silver zinc gallium sulfide AgZn2GaS4 (space group I-42m), Ba atom occupying a Zn lattice site / ML-r2SCAN with HSE06 band edges (remark: further charges may be stable) / transition level above valence band (0/-1): 2.98 eV
Zn3SiGePd3 (space group I4mm), (111) facet / an ML model of the study of adsorption in HSE06 (starting from r2SCAN's structures) / adsorption energy of CO by HSE06: -0.52 eV
hafnium holmium protactinium oxide Hf2HoPaO8 (space group I-4) / ML-r²SCAN / shear modulus: 62 GPa
ordered CoSb2.25As0.75 (space group R3), C atom occupying an As lattice site / ML-DD-RSH-CAM (remark: further charges may be stable) / transition level above valence band (0/-1): 0.06 eV
HgCd2O3 (space group R-3m), Li on Hg's site / ML-DD-RSH-CAM (remark: further charges may be stable) / transition level above valence band (0/-1): 1.03 eV
C12H12PIS2 (space group P-1) / ML-r2SCAN+rVV10 / hole mass: 7.1 m_e
Y4Mn6Ir6Rh5 intermetallic (space group R3) / ML-r²SCAN / estimated band gap: 0.00 eV
In0.125Ga0.875As/Al0.3125Ga0.6875P on GaAs(001) / ML-HSE06 + spin-orbit coupling (remark: this method failed a lab check) / electron barrier from the first layer into the second: 0.11 eV